At the ML-DFT (r2SCAN) level, tetragonal K3BaLi3Zn2Se6 [I-4m2] shows a total infrared intensity of 2924 km/mol. According to ML-DFT (r2SCAN), BaMgCa3 [P63/mmc] has an interband ε2 (1 eV) of 28.4. According to ML-r2SCAN+rVV10, the interface between Ag(111) and C-ended W2C(110) (ζ-Fe2N type) has a spacing of 2.10 Å. At the ML-r2SCAN+U level, orthorhombic Zn2MnO4 [Imma] shows a Debye temperature of the mean phonon frequency of 700 K.